Crystal  Space group  Case  Functional  Result
monolayer MoTe2 on PdBi2  -  -  ML-r²SCAN+rVV10  work of adhesion W_adh for rigid separation 0.35 J/m2
V2Se3  P21/m  (10-1) surface  ML-r²SCAN  E_vac − E_F 5.10 eV